Zr2GaBiC2 [P-3m1], neutral Ga vacancy (V(Ga)), under gallium-rich conditions; ML-DFT (r2SCAN); defect formation energy 0.55 eV
CaMoSi3 [Imma]; ML-DFT (r2SCAN); bulk modulus 112 GPa
amorphous W17Ni16P44Ta23; ML-DFT (r2SCAN) (remark: a learned potential made the glass; the modulus is about 15% above a fully relaxed glass's); Young's modulus 169 GPa
SrCl2(111)/Ti(10-10) junction; ML-r2SCAN+rVV10 (remark: this method failed a lab check); work of separation 1.09 J/m²
K0.5Ag0.5TaO3/NaSbO3 heterojunction on CaZr0.5Ge0.5O3(001); an ML model of a dielectric-dependent hybrid + spin-orbit coupling (remark: this method failed a lab check); hole barrier from the first layer into the second 1.19 eV
GeZn2SiN4 [Pmn21]; ML-DFT (r2SCAN); energy of formation -0.62 eV/atom
InGaAs (12.5% In)/GaAsP (43.75% P) heterojunction on GaAs(110); ML-HSE06 + spin-orbit coupling (remark: this method failed a lab check); electron barrier from the first layer into the second 0.27 eV
amorphous Si76Y18Mg6 oxide; ML-DFT (r2SCAN) (remark: a learned potential made the glass); formation energy -3.06 eV/atom
EuCu2Sn2 [C2/m], (40-1) surface; ML-DFT (r2SCAN); work function 3.80 eV
PtTe2 monolayer/Pd(110) interface; ML-r2SCAN+rVV10; unrelaxed work of separation 2.11 J/m²
CaNi3Sn4O12 [Im-3]; ML-r2SCAN+U, with HSE06's ε∞; static permittivity 22.2
La8Ge5Se [I-4], (110) surface; ML-DFT (r2SCAN); surface energy 0.92 J/m2
AlGaAs (50% Al)/GaSb heterojunction on In0.8125Al0.1875P(001); ML-HSE06 + spin-orbit coupling (remark: this method failed a lab check); electron barrier from the first layer into the second 0.09 eV
silicon (Si) [I41/amd], dilute limit of Ni doping; ML-DFT (r2SCAN); heat of solution from its element -0.07 eV
Ag2SiO3(001) covered by Dy2O2Te(103); ML-r2SCAN+rVV10 with HSE06 band edges (remark: 4f levels left out); valence offset (film less substrate) 1.49 eV
K(110)/scheelite-type SrMoO4(112) interface; ML-r2SCAN+rVV10 with HSE06 band edges; electron barrier 0.31 eV
film of Nb3Si2(100) on Ba2PCl(10-14); ML-r2SCAN+rVV10 with HSE06 band edges (remark: this method failed a lab check); electron barrier 0.19 eV
Ca4Pt13C4 [Cmmm]; ML-DFT (r2SCAN); energy of formation -0.53 eV/atom
film of NbSb2(20-1) on SrMg2N2(0001); ML-r2SCAN+rVV10 with HSE06 band edges (remark: this method failed a lab check); electron barrier 2.26 eV
Na20Pa4S15O5 [P-3m1]; ML-DFT (r2SCAN); bulk modulus 42.0 GPa
β-(Al0.75Ga0.25)2O3/β-Al1.25In0.5Ga0.25O3 heterojunction on β-Al0.5Ga1.5O3(−201); an ML model of a dielectric-dependent hybrid + spin-orbit coupling (remark: this method failed a lab check); hole barrier from the first layer into the second -0.53 eV
Al17FeCo8Pt8 [P21212]; ML-DFT (r2SCAN); estimated band gap 0.00 eV
FeBi4Sb4Se [R3m], at 300 kelvin; ML-r2SCAN+rVV10; isotopically pure lattice thermal conductivity 1.96 W/(m K)
amorphous Ge39Ga4Te57; ML-r2SCAN+D3 (remark: a learned potential made the glass); formation energy 0.03 eV/atom